ML-HSE06 predicts that Ni2 Sb2 Se5 in P6<sub>3</sub>/mmc has a predicted band gap of 0.05 eV.